Rough figures, taken from calculations and perturbed at random.

Estimated E_seg (relative to bulk Si₀.₂₅Ge₀.₇₅) for the Ge/Si₀.₂₅Ge₀.₇₅(001) heterojunction with O incorporated interstitially at the interface (1.59×10¹⁴ per cm²) (remark: the alloy is an ordered stand-in) (approximate HSE06): about 0.1 eV.
Approximate HSE06 puts the solute segregation energy ΔE_seg referenced to a bulk-like site in Ge for the GaAs/Ge(001) interface containing O interstitials (1.55×10¹⁴ per cm²) (remark: a nearly equal site gives another shift) at about -0.08 eV.
In approximate r²SCAN, the E_seg (relative to bulk Si₀.₅Ge₀.₅) associated with the Si₀.₅Ge₀.₅/Si(001) interface containing F interstitials (1.69×10¹⁴ per cm²) (remark: the alloy is an ordered stand-in) is 0.0 eV.
The short answer is that the approximate HSE06 E_seg (relative to bulk In₀.₂₅Ga₀.₇₅As) for N replacing As at the interface between In₀.₂₅Ga₀.₇₅As and the GaAs(001) substrate (1.56×10¹⁴ per cm²) is about 0.04 eV.
The E_seg (relative to bulk InP) for interfacial C occupying As or P lattice sites in the In₀.₅Ga₀.₅As/InP(001) heterostructure (1.43×10¹⁴ per cm²), according to approximate HSE06, is -0.3 eV.
For the E_seg (relative to bulk InP) for interfacial Sc occupying Al or In lattice sites in the In₀.₅Al₀.₅As/InP(001) heterostructure (1.43×10¹⁴ per cm²), the approximate HSE06 value is 0.07 eV.
Modelling the Si₀.₅Ge₀.₅/Si(111) heterojunction with Tl on an interfacial Ge or Si site (0.65×10¹⁴ per cm²) (remark: the alloy is an ordered stand-in) with approximate r²SCAN, one finds that the solute segregation energy ΔE_seg referenced to a bulk-like site in Si is about -0.1 eV.
If approximate r²SCAN is used for Ge in place of Al or Ga at the interface of Al0.25Ga0.75As on GaAs(001) (1.56×10¹⁴ per cm²), the resulting E_seg (relative to bulk Al₀.₂₅Ga₀.₇₅As) is 0.01 eV.
Here the solute segregation energy ΔE_seg referenced to a bulk-like site in Ge for Te_Ge at the GaAs/Ge(001) heterointerface (1.55×10¹⁴ per cm²) is given by approximate r²SCAN as about -0.2 eV.
The approximate r²SCAN number for the solute segregation energy ΔE_seg referenced to a bulk-like site in Si of C in place of Ge or Si at the interface of Ge on Si(110) (1.59×10¹⁴ per cm²) is about -0.07 eV.
The E_seg (relative to bulk Si₀.₅Ge₀.₅) obtained with approximate HSE06 for the Si₀.₅Ge₀.₅/Si(111) heterojunction with Al on an interfacial Ge or Si site (1.95×10¹⁴ per cm²) (remark: the alloy is an ordered stand-in) is -0.01 eV.
The approximate HSE06 functional places the solute segregation energy ΔE_seg referenced to a bulk-like site in Si for the Si₀.₅Ge₀.₅/Si(001) heterojunction with Mg on an interfacial Ge or Si site (1.69×10¹⁴ per cm²) (remark: the alloy is an ordered stand-in) at about -0.56 eV.
Density functional theory with approximate r²SCAN puts the E_seg (relative to bulk GaAs) for Sc in place of Ga or In at the interface of In0.25Ga0.75As on GaAs(001) (1.56×10¹⁴ per cm²) at about -0.34 eV.
Turning to In in place of Ge or Si at the interface of Si0.75Ge0.25 on Si(110) (1.19×10¹⁴ per cm²) (remark: the alloy is an ordered stand-in), the approximate r²SCAN E_seg (relative to bulk Si₀.₇₅Ge₀.₂₅) amounts to about 0.0 eV.
For scandium incorporated on aluminum, gallium or indium sites at the interface between In₀.₅Al₀.₅P and the In₀.₅Ga₀.₅P(001) substrate (0.78×10¹⁴ per cm²), the E_seg (relative to bulk In₀.₅Al₀.₅P) expected from approximate r²SCAN is about -0.03 eV.
Question: For an interstitial copper atom at the interface of In₀.₂₅Ga₀.₇₅As grown on (001)-oriented GaAs (0.78×10¹⁴ per cm²), what is the E_seg (relative to bulk GaAs) in approximate r²SCAN? Answer: -0.11 eV.
